Output of a DFT surrogate for known or invented materials (not first-principles results).

compound & method & intergranular segregation free energy [eV] \\
\hline
Sn in Ag at 750 K & ML-DFT (r2SCAN) & -0.13 \\